Estimated by a model fitted to DFT

C2/m TaAs2(20-1) on I4/mmm Ba2ZrO4(001) / ML-estimated r2SCAN+rVV10 (remark: this method failed a lab check: work of separation) / W_sep 0.58 J/m2
Fm-3m Al(100) with a P-6m2 NbN(10-12) overlayer / ML-estimated r2SCAN+rVV10 / W_sep 3.35 J/m2
R-3c Ga2O3(01-12) on Pna21 ZnSiN2(010) / ML-estimated r2SCAN+rVV10 / W_sep 3.4 J/m2
P21/c MoO2(010) with a Pm-3m HoRh(110) overlayer / ML-estimated r2SCAN+rVV10 / W_sep 2.5 J/m2
P63/mmc ScTe(10-10) on Pnma YCuS2(001) / ML-estimated r2SCAN+rVV10 (remark: this method failed a lab check: work of separation) / W_sep 0.77 J/m2
P4/mmm BaNb4O6(100) with an I-4 Zr3Te(110) overlayer / ML-estimated r2SCAN+rVV10 / W_sep 3.42 J/m2
P63/mmc LiO(11-20) with a Fm-3m Ca(110) overlayer / ML-estimated r2SCAN+rVV10 (remark: this method failed a lab check: work of separation) / W_sep 3.8 J/m2
Pnnm NiSb2(101) with a P4/mmm MnPt(001) overlayer / ML-estimated r2SCAN+rVV10 / W_sep 2.5 J/m2
P-3m1 SrMg2N2(10-11) on P42/nmc ZrO2(001) / ML-estimated r2SCAN+rVV10 / W_sep 1.06 J/m2
P63/mmc LaSeF(0001) with a P63/mmc Co(0001) overlayer / ML-estimated r2SCAN+rVV10 (remark: this method failed a lab check: work of separation) / W_sep 0.99 J/m2
R-3m RbLaO2(10-14) with a Fm-3m Cu(100) overlayer / ML-estimated r2SCAN+rVV10 (remark: this method failed a lab check: work of separation) / W_sep 0.8 J/m2
P-43m Cu3TaSe4(100) with a P4/nmm NdOCl(001) overlayer / ML-estimated r2SCAN+rVV10 / W_sep 0.53 J/m2
P42/nmc HfO2(101) with a Cmcm BaPdS2(110) overlayer / ML-estimated r2SCAN+rVV10 / W_sep 0.62 J/m2
P63/mmc AlTi4N3(0001) with a Pm-3n Cr3Si(111) overlayer / ML-estimated r2SCAN+rVV10 / W_sep 4.94 J/m2
Cr(110) on TaSi2(11−21) (C40 structure) / ML-estimated r2SCAN+rVV10 (remark: this method has passed no lab check, and failed one on pairs that react) / W_sep 4.24 J/m2
P-3m1 MgBe2N2(0001) on R-3m YOF(0001) / ML-estimated r2SCAN+rVV10 / W_sep 0.45 J/m2
Fm-3m LaS(100) with a Pnma Pt2Ge3(100) overlayer / ML-estimated r2SCAN+rVV10 / W_sep 1.95 J/m2
I-4 ZnGa2Se4(100) with a Pm-3m TiIr3(110) overlayer / ML-estimated r2SCAN+rVV10 (remark: this method failed a lab check: work of separation) / W_sep 1.93 J/m2
Pnma Co2Si(001) on I41md NbP(101) / ML-estimated r2SCAN+rVV10 / W_sep 3.41 J/m2
R-3m LiPb(11-20) with a Pm-3m LaPb3(110) overlayer / ML-estimated r2SCAN+rVV10 / W_sep 1.01 J/m2
Pnma SrCaSn(100) on R-3m GaGeTe(0001) / ML-estimated r2SCAN+rVV10 / W_sep 0.51 J/m2
R-3 ZnPtF6(01-12) with a Fd-3m LaRh2(110) overlayer / ML-estimated r2SCAN+rVV10 (remark: this method failed a lab check: work of separation) / W_sep 4.26 J/m2
I41md TaAs(001) with an I4/mcm V5Si3(110) overlayer / ML-estimated r2SCAN+rVV10 / W_sep 4.86 J/m2
I41/a CaWO4(001) with a P-4m2 Si3Ge(110) [diamond structure (100)] overlayer / ML-estimated r2SCAN+rVV10 / W_sep 1.45 J/m2
F-43m GaSb(111)A with a P63/mmc Nb2GaC(0001) overlayer / ML-estimated r2SCAN+rVV10 (remark: this method failed a lab check: work of separation) / W_sep 2.86 J/m2
Pn-3m Ag2O(100) with a P213 PdGa(100) overlayer / ML-estimated r2SCAN+rVV10 (remark: this method failed a lab check: work of separation) / W_sep 2.58 J/m2
Fd-3m YPt2(111) with a P4/mmm MnGa(001) overlayer / ML-estimated r2SCAN+rVV10 / W_sep 3.74 J/m2
I-42d CdSnAs2(110) with a Pm-3m Sc3InN(110) overlayer / ML-estimated r2SCAN+rVV10 (remark: this method failed a lab check: work of separation) / W_sep 2.29 J/m2
R-3m RbLaSe2(0001) with a P63/mcm Sc5Si3(10-10) overlayer / ML-estimated r2SCAN+rVV10 (remark: this method failed a lab check: work of separation) / W_sep 0.34 J/m2
Fd-3m LiGa(111) on P42/nmc ZrO2(100) / ML-estimated r2SCAN+rVV10 (remark: this method failed a lab check: work of separation) / W_sep 1.53 J/m2
P63/mmc Pt2Si3(0001) on I41/amd YSi2(001) / ML-estimated r2SCAN+rVV10 / W_sep 2.5 J/m2
P63/mmc Ti2GaN(0001) on I4/mmm HfH2(101) / ML-estimated r2SCAN+rVV10 / W_sep 3.49 J/m2